Learned estimates of DFT results for real and hypothetical materials

Formula	Symmetry	System	Method	Remark	Result
BaZnSnS4	Fdd2	N on S's site	ML-DD-RSH-CAM	further charges may be stable	transition level above valence band (0/-1) 1.8 eV
MgB12H12	P42/m	-	ML-r²SCAN	-	bulk modulus 19 GPa
ordered Y₃Tm₂Ag₅Se₇.₅S₂.₅	Cc, No. 9	-	ML-GW (G₀W₀@r2SCAN)	4f levels left out	estimated band gap 2.3 eV
SHfY₆	P4/mmm, No. 123	-	ML-r²SCAN	-	plasma frequency 1.9 eV
Te₂Zn (103) surface	I4/mmm, No. 139	-	ML-r²SCAN	-	work function 4.9 eV
Zn₄CaTe₅	R3m, No. 160	temperature: 300 K	ML-r2SCAN+rVV10	-	isotopically pure lattice thermal conductivity 3 W/(m K)
amorphous Ge65Hf15Ni13Zr7 oxide	-	-	ML-r2SCAN+rVV10	a learned potential made the glass	density 5.0 g/cm³
manganese gallium sulfide (MnGa₂S₄)	Pna2₁, No. 33	-	ML-r²SCAN	-	estimated band gap 2.5 eV
CuCeO₄Cl	C2/m, No. 12	-	ML-r²SCAN	without LO-TO splitting	highest zone-center phonon frequency 836 cm⁻¹
a-Se-Te-Sn (37 at.% Te and 16 at.% Sn, balance Se)	-	-	ML-r2SCAN+rVV10	a learned potential made the glass	formation energy -0.1 eV/atom
KTaO3/SrZr0.25Ti0.75O3 on Ba0.5Pb0.5TiO3(001)	-	-	an ML model of a dielectric-dependent hybrid + SOC	this method failed a lab check	hole barrier from the first layer into the second -0.2 eV
PdSeO4	Pbcn	-	ML-r²SCAN	-	hole mass 3 m_e
amorphous Ge31Si20Se31Te18	-	-	ML-r2SCAN+D3	a learned potential made the glass	formation energy -0.1 eV/atom
copper(II) orthovanadate (Cu₃V₂O₈)	P1̄, No. 2	-	ML-r2SCAN+U	-	estimated band gap 1.8 eV
orthorhombic RbO(001)/cubic C(100) heterointerface	-	-	ML-r2SCAN+rVV10 with HSE06 band edges	-	valence offset (film less substrate) 1.3 eV
a-Te-As-Ge (30 at.% As and 11 at.% Ge, balance Te)	-	-	ML-r2SCAN+D3	a learned potential made the glass	formation energy 0.1 eV/atom